Predictions of a model fitted to DFT for materials that may not exist.

[ML-r2SCAN+rVV10] amorphous As21Si15Se64 (remark: a learned potential made the glass): modulus of elasticity = 12.8 GPa
[ML-r2SCAN+rVV10] melt-quenched amorphous Zr-H-N (20 at.% H and 8 at.% N, balance Zr, density 2.150 g/cm³) (remark: a learned potential made the glass): modulus of elasticity = 92 GPa
[ML-r2SCAN] a-Co-Fe-Ni-B (20 at.% Fe, 14 at.% Ni and 5 at.% B, balance Co) (remark: a learned potential made the glass; the modulus is about 15% above a fully relaxed glass's): modulus of elasticity = 151 GPa
[ML-r2SCAN+rVV10] amorphous Zr91Al9 oxynitride with 48% N (remark: a learned potential made the glass): modulus of elasticity = 152 GPa